Machine-learning estimates, not calculations

[ML-estimated HSE06] zinc-blende Si₀.₅Ge₀.₅ (F4̄3m), complex formed by a substitutional tin impurity at the germanium site and a substitutional lithium impurity at the silicon site, chemically ordered alloy: binding energy (positive if they attract) (Li_Si(0) + Sn_Ge(0) → Li_Si–Sn_Ge(0)) = 0.45 eV
[ML-HSE06] 2H-aluminum nitride, complex formed by lithium at an interstitial site and a substitutional iron impurity at the aluminum site: binding energy (positive if they attract) (Fe_Al(-1) + Li_i(+1) → Fe_Al–Li_i(0)) = 1.08 eV
[surrogate HSE06] 4H-silicon carbide (P6₃mc), complex formed by a vacancy on the silicon sublattice and a silicon-on-carbon antisite: binding energy (positive if they attract) (Si_C(+1) + v_Si(0) → Si_C–v_Si(+1)) = 3.18 eV
[ML-estimated HSE06] cubic boron nitride (F4̄3m), complex formed by chromium at an interstitial site and beryllium at an interstitial site: binding energy (positive if they attract) (Be_i(0) + Cr_i(+1) → Be_i–Cr_i(+1)) = 1.94 eV
[ML-predicted HSE06] hexagonal gallium(III) nitride, complex formed by a substitutional yttrium impurity at the gallium site and a substitutional magnesium impurity at the gallium site: binding energy (positive if they attract) (between neutral defects) = 0.08 eV
[ML-estimated HSE06] MgO (Fm-3m), F on O's site next to Sn on Mg's site: binding energy (positive if they attract) (Fermi level at the conduction band's bottom) = 1.53 eV
[surrogate HSE06] monoclinic ordered Hf₀.₅Zr₀.₅O₂ (Pc), complex formed by a substitutional zinc impurity at the hafnium site and a substitutional silicon impurity at the oxygen site, chemically ordered alloy: binding energy (positive if they attract) (between neutral defects) = 6.37 eV
[ML-predicted HSE06] diamond (carbon), complex formed by a substitutional tin dopant and a substitutional gold dopant: binding energy (positive if they attract) (Au_C(0) + Sn_C(0) → Au_C–Sn_C(0)) = 2.8 eV
[surrogate HSE06] wurtzite ZnO (P63mc), Sc on Zn's site next to interstitial Zn: binding energy (positive if they attract) (Sc_Zn(+1) + Zn_i(+2) + 2 e⁻ → Sc_Zn–Zn_i(+1)) = -0.26 eV
[surrogate HSE06] zinc-blende cadmium telluride, complex formed by a substitutional phosphorus impurity at the tellurium site and a substitutional fluorine impurity at the tellurium site: binding energy (positive if they attract) (F_Te(+1) + P_Te(-1) → F_Te–P_Te(0)) = 0.44 eV
[surrogate HSE06] germanium-I, complex formed by oxygen at an interstitial site and nitrogen at an interstitial site: binding energy (positive if they attract) (Fermi level at the valence band's top) = 1.35 eV
[surrogate HSE06] monoclinic hafnia (P2₁/c), complex formed by a substitutional scandium impurity at the hafnium site and a substitutional boron impurity at the hafnium site: binding energy (positive if they attract) (B_Hf(-1) + Sc_Hf(-1) → B_Hf–Sc_Hf(-2)) = 0.01 eV
[ML-predicted HSE06] monoclinic IGZO (P2/m), complex formed by an oxygen-on-gallium antisite and a substitutional sodium impurity at the gallium site, chemically ordered alloy: binding energy (positive if they attract) (Na_Ga(-1) + O_Ga(+1) → Na_Ga–O_Ga(0)) = 1.85 eV
[estimated HSE06] β-Ga2O3 (C2/m), As on Ga's site next to Be on Ga's site: binding energy (positive if they attract) (As_Ga(0) + Be_Ga(-1) → As_Ga–Be_Ga(-1)) = 0.14 eV
[estimated HSE06] HfSiO4 (I41/amd), Ga on Hf's site next to Mo on Hf's site: binding energy (positive if they attract) (Ga_Hf(-1) + Mo_Hf(-2) → Ga_Hf–Mo_Hf(-3)) = -0.41 eV
[ML-predicted HSE06] c-boron arsenide, complex formed by copper at an interstitial site and a substitutional beryllium impurity at the boron site: binding energy (positive if they attract) (Be_B(-1) + Cu_i(+1) → Be_B–Cu_i(0)) = 0.87 eV
[ML-predicted HSE06] silicon-I, complex formed by interstitial silicon and potassium at an interstitial site: binding energy (positive if they attract) (K_i(+1) + Si_i(+2) → K_i–Si_i(+3)) = -0.37 eV
[ML-predicted HSE06] alpha-quartz silicon dioxide (P3₂21), complex formed by beryllium at an interstitial site and a substitutional boron impurity at the silicon site: binding energy (positive if they attract) (B_Si(-1) + Be_i(0) → B_Si–Be_i(-1)) = 0.41 eV
[ML-predicted HSE06] alpha-quartz germania (P3₁21), complex formed by a vacancy on the oxygen sublattice and a substitutional selenium impurity at the oxygen site: binding energy (positive if they attract) (Fermi level at mid-gap) = 0.6 eV
[estimated HSE06] monoclinic zirconium dioxide, complex formed by carbon at an interstitial site and an oxygen-on-zirconium antisite: binding energy (positive if they attract) (Fermi level at the host's own trapped hole's level) = 0.06 eV
[ML-predicted HSE06] sapphire (aluminum oxide), complex formed by a substitutional niobium impurity at the aluminum site and a substitutional magnesium impurity at the aluminum site: binding energy (positive if they attract) (Mg_Al(-1) + Nb_Al(+1) → Mg_Al–Nb_Al(0)) = 0.56 eV
[surrogate HSE06] bixbyite yttria, complex formed by interstitial oxygen and a substitutional cadmium impurity at the yttrium site: binding energy (positive if they attract) (between neutral defects) = 0.68 eV
[ML-estimated HSE06] 2H-tungsten diselenide, complex formed by oxygen at an interstitial site and a substitutional magnesium impurity at the tungsten site: binding energy (positive if they attract) (between neutral defects) = 1.03 eV
[ML-estimated HSE06] 2H-MoS2 (P63/mmc), Re on Mo's site next to interstitial S: binding energy (positive if they attract) (Fermi level at mid-gap) = 0.41 eV
[ML-predicted HSE06] antiferrodistortive STO, complex formed by lithium at an interstitial site and a substitutional sodium impurity at the strontium site: binding energy (positive if they attract) (between neutral defects) = 3.21 eV
[estimated HSE06] c-indium(III) oxide, complex formed by potassium at an interstitial site and a substitutional rhenium impurity at the indium site: binding energy (positive if they attract) (Re_In(+1) + K_i(+1) + e⁻ → Re_In–K_i(+1)) = -0.16 eV
[estimated HSE06] beta-silicon nitride, complex formed by a vacancy on the nitrogen sublattice and a substitutional sodium impurity at the silicon site: binding energy (positive if they attract) (Na_Si(-1) + v_N(+1) → Na_Si–v_N(0)) = 3.86 eV
[estimated HSE06] A-lanthana, complex formed by hydrogen at an interstitial site and chromium at an interstitial site: binding energy (positive if they attract) (Cr_i(+3) + H_i(+1) → Cr_i–H_i(+4)) = -0.22 eV
[estimated HSE06] rutile stannic oxide (P4₂/mnm), complex formed by potassium at an interstitial site and a substitutional carbon impurity at the oxygen site: binding energy (positive if they attract) (C_O(-1) + K_i(+1) → C_O–K_i(0)) = 0.5 eV